Machine-learning estimates, not calculations

ML-predicted r2SCAN+rVV10 predicts that Fm-3m Rh(110) on R-3 In6WO12(11-20) (remark: this method failed a lab check: work of separation) has a separation work of 1.93 J/m^2. ML-predicted r2SCAN+rVV10 gives CuPd(110)/niobium monoboride (010) (CrB structure) (remark: this method has passed no lab check, and failed one on pairs that react) an ideal work of separation (W_sep) of 4.16 J/m^2. ML-predicted r2SCAN+rVV10 predicts that Pm-3m TmIn3(100) on I4/mmm Ba4As2O(001) (remark: this method failed a lab check: work of separation) has a separation work of 0.99 J/m^2. ML-predicted r2SCAN+rVV10 predicts that Ta5B6(010) on chromium(110) has a separation work of 5.53 J/m^2.